Surrogate-model predictions

Calculations on Pm-3m NbIr3(110) on Ibam Ba2ZnAs2(010) with estimated r²SCAN+rVV10 (remark: this method failed a lab check: work of separation) yield a separation work of 2.16 J/m².
Calculations on Pm-3n Mo3Ge(111) with a Pm-3n W(100) overlayer with estimated r²SCAN+rVV10 yield a separation work of 5.52 J/m².
Calculations on F-43m HfPdSn(100) with a F-43m TmNiSb(110) overlayer with estimated r²SCAN+rVV10 yield a separation work of 2.44 J/m².
With estimated r²SCAN+rVV10, we obtain for P212121 BaGeO3(001) with a P-3m1 Sc2C(10-10) overlayer (remark: this method failed a lab check: work of separation) a separation work of 1.56 J/m².
With estimated r²SCAN+rVV10, we obtain for I41/amd WB(001) on Fm-3m PtIn2(110) a separation work of 2.5 J/m².
Calculations on Fm-3m NbC(100) on I4/mmm Ba2PbO4(110) with estimated r²SCAN+rVV10 (remark: this method failed a lab check: work of separation) yield a separation work of 2.3 J/m².
With estimated r²SCAN+rVV10, we obtain for P63/mmc Nd(0001) on Pm-3m VTc(111) a separation work of 3.54 J/m².
Calculations on P63/mmc AuSn(0001) with a Cmce Ga(001) overlayer with estimated r²SCAN+rVV10 yield a separation work of 2.25 J/m².